Crystal, Theory, Remark, Result
Ge0.5625Si0.4375/Cd0.8125Zn0.1875S interface (substrate: Si(001)), ML-HSE06 with spin–orbit coupling, this method failed a lab check, valence band offset of Si0.4375Ge0.5625 with respect to Zn0.1875Cd0.8125S 1.5 eV
Cd0.8125Mg0.1875S0.8125Te0.1875/Mg0.875Cd0.125Se interface (substrate: InP(110)), ML-HSE06 with spin–orbit coupling, this method failed a lab check, valence band offset of Cd0.8125Mg0.1875S0.8125Te0.1875 with respect to Cd0.125Mg0.875Se 0.6 eV
GaSb/Al0.5Ga0.5As0.25Sb0.75 interface (substrate: In0.125Ga0.875As(001)), ML-HSE06 with spin–orbit coupling, this method failed a lab check, valence band offset of GaSb with respect to Al0.5Ga0.5As0.25Sb0.75 0.4 eV
AlAs/Al0.5625Ga0.4375As0.5Sb0.5 interface (substrate: GaAs0.875P0.125(001)), ML-HSE06 with spin–orbit coupling, this method failed a lab check, valence band offset of AlAs with respect to Al0.5625Ga0.4375As0.5Sb0.5 -1.0 eV
InAs/In0.9375Al0.0625As0.625P0.375 interface (substrate: GaAs0.5625Sb0.4375(110)), ML-HSE06 with spin–orbit coupling, this method failed a lab check, valence band offset of InAs with respect to In0.9375Al0.0625As0.625P0.375 0.3 eV
In0.9375Al0.0625As0.5P0.5/AlSb0.4375As0.5625 interface (substrate: InP(001)), ML-HSE06 with spin–orbit coupling, this method failed a lab check, valence band offset of In0.9375Al0.0625As0.5P0.5 with respect to AlAs0.5625Sb0.4375 -0.1 eV
Ga0.5In0.5P/Hg0.0625Zn0.9375S0.6875Te0.3125 interface (substrate: GaAs(001)), ML-HSE06 with spin–orbit coupling, this method failed a lab check, valence band offset of In0.5Ga0.5P with respect to Hg0.0625Zn0.9375S0.6875Te0.3125 0.0 eV
Ga0.875Al0.125P/AlP0.3125As0.6875 interface (substrate: GaAs(110)), ML-HSE06 with spin–orbit coupling, this method failed a lab check, valence band offset of Al0.125Ga0.875P with respect to AlAs0.6875P0.3125 0.3 eV
Al0.3125Ga0.6875As/AlP on GaAs(001), ML-HSE06 with spin–orbit coupling, this method failed a lab check, valence band offset of Al0.3125Ga0.6875As with respect to AlP 0.8 eV
MgS0.5Se0.4375Te0.0625/Al0.5Ga0.5As0.375Sb0.625 on GaAs(001), ML-HSE06 with spin–orbit coupling, this method failed a lab check, valence band offset of MgS0.5Se0.4375Te0.0625 with respect to Al0.5Ga0.5As0.375Sb0.625 -2.2 eV
AlAs0.6875Sb0.3125/In0.0625Ga0.9375P on Al0.75Ga0.25P(001), ML-HSE06 with spin–orbit coupling, this method failed a lab check, valence band offset of AlAs0.6875Sb0.3125 with respect to In0.0625Ga0.9375P 0.7 eV
MgTe0.8125S0.1875/Al0.125In0.875Sb interface (substrate: CdTe(001)), ML-HSE06 with spin–orbit coupling, this method failed a lab check, valence band offset of MgS0.1875Te0.8125 with respect to In0.875Al0.125Sb -1.4 eV
GaSb/Zn0.0625Cd0.5625Mg0.375Se on InP(001), ML-HSE06 with spin–orbit coupling, this method failed a lab check, valence band offset of GaSb with respect to Zn0.0625Cd0.5625Mg0.375Se 1.9 eV
Al0.8125In0.1875Sb/In0.3125Al0.625Ga0.0625As0.9375P0.0625 interface (substrate: InP0.5Sb0.5(001)), ML-HSE06 with spin–orbit coupling, this method failed a lab check, valence band offset of In0.1875Al0.8125Sb with respect to In0.3125Al0.625Ga0.0625As0.9375P0.0625 0.2 eV
Ga0.5In0.5Sb/Al0.4375In0.5625As interface (substrate: InAs(001)), ML-HSE06 with spin–orbit coupling, this method failed a lab check, valence band offset of In0.5Ga0.5Sb with respect to In0.5625Al0.4375As 0.9 eV
In0.5625Al0.1875Ga0.25As0.5P0.5/MgSe0.625S0.375 interface (substrate: Al0.8125Ga0.1875P(001)), ML-HSE06 with spin–orbit coupling, this method failed a lab check, valence band offset of In0.5625Al0.1875Ga0.25As0.5P0.5 with respect to MgS0.375Se0.625 1.8 eV
Si0.625Ge0.3125Sn0.0625/Al0.625In0.375P interface (substrate: Ge(110)), ML-HSE06 with spin–orbit coupling, this method failed a lab check, valence band offset of Si0.625Ge0.3125Sn0.0625 with respect to In0.375Al0.625P 1.0 eV
In0.375Al0.5625Ga0.0625As/Al0.375In0.625P interface (substrate: AlP0.4375Sb0.5625(001)), ML-HSE06 with spin–orbit coupling, this method failed a lab check, valence band offset of In0.375Al0.5625Ga0.0625As with respect to In0.625Al0.375P 0.3 eV
Si0.125Ge0.875/Al0.8125Ga0.1875As on GaAs(110), ML-HSE06 with spin–orbit coupling, this method failed a lab check, valence band offset of Si0.125Ge0.875 with respect to Al0.8125Ga0.1875As 1.1 eV
Hg0.125Mg0.875S0.9375Te0.0625/InP0.5As0.5 interface (substrate: CdTe(001)), ML-HSE06 with spin–orbit coupling, this method failed a lab check, valence band offset of Hg0.125Mg0.875S0.9375Te0.0625 with respect to InAs0.5P0.5 -1.0 eV
In0.5Al0.1875Ga0.3125P/In0.3125Al0.25Ga0.4375As0.25P0.75 interface (substrate: Al0.5625Ga0.4375P(001)), ML-HSE06 with spin–orbit coupling, this method failed a lab check, valence band offset of In0.5Al0.1875Ga0.3125P with respect to In0.3125Al0.25Ga0.4375As0.25P0.75 -0.1 eV
InP/In0.1875Ga0.8125As0.9375Sb0.0625 on InP(001), ML-HSE06 with spin–orbit coupling, this method failed a lab check, valence band offset of InP with respect to In0.1875Ga0.8125As0.9375Sb0.0625 -0.6 eV
Si/Al0.9375In0.0625As interface (substrate: Si0.90625Sn0.09375(001)), ML-HSE06 with spin–orbit coupling, this method failed a lab check, valence band offset of Si with respect to In0.0625Al0.9375As 0.2 eV
ZnTe/In0.8125Al0.1875As0.875P0.125 interface (substrate: GaSb(001)), ML-HSE06 with spin–orbit coupling, this method failed a lab check, valence band offset of ZnTe with respect to In0.8125Al0.1875As0.875P0.125 0.0 eV
GaP0.125As0.875/Ge0.5625Si0.4375 interface (substrate: GaAs(001)), ML-HSE06 with spin–orbit coupling, this method failed a lab check, valence band offset of GaAs0.875P0.125 with respect to Si0.4375Ge0.5625 -0.3 eV
AlSb0.0625As0.9375/InP0.1875As0.8125 interface (substrate: In0.8125Al0.1875As(001)), ML-HSE06 with spin–orbit coupling, this method failed a lab check, valence band offset of AlAs0.9375Sb0.0625 with respect to InAs0.8125P0.1875 -0.1 eV
GaSb0.125As0.875/ZnSe0.75S0.25 interface (substrate: Si0.9375Sn0.0625(001)), ML-HSE06 with spin–orbit coupling, this method failed a lab check, valence band offset of GaAs0.875Sb0.125 with respect to ZnS0.25Se0.75 1.3 eV
In0.25Ga0.75As0.1875Sb0.8125/In0.0625Al0.8125Ga0.125As0.625Sb0.375 interface (substrate: InP(001)), ML-HSE06 with spin–orbit coupling, this method failed a lab check, valence band offset of In0.25Ga0.75As0.1875Sb0.8125 with respect to In0.0625Al0.8125Ga0.125As0.625Sb0.375 0.8 eV
GaAs/GaP0.75As0.25 interface (substrate: GaP(001)), ML-HSE06 with spin–orbit coupling, this method failed a lab check, valence band offset of GaAs with respect to GaAs0.25P0.75 0.5 eV
GaSb0.6875As0.3125/MgS0.1875Se0.3125Te0.5 interface (substrate: In0.1875Ga0.8125P(001)), ML-HSE06 with spin–orbit coupling, this method failed a lab check, valence band offset of GaAs0.3125Sb0.6875 with respect to MgS0.1875Se0.3125Te0.5 1.6 eV
Ge0.90625Si0.09375/Ga0.375Al0.625As interface (substrate: GaAs(110)), ML-HSE06 with spin–orbit coupling, this method failed a lab check, valence band offset of Si0.09375Ge0.90625 with respect to Al0.625Ga0.375As 1.0 eV
Mg0.8125Hg0.1875S/AlP interface (substrate: GaAs(110)), ML-HSE06 with spin–orbit coupling, this method failed a lab check, valence band offset of Hg0.1875Mg0.8125S with respect to AlP -1.2 eV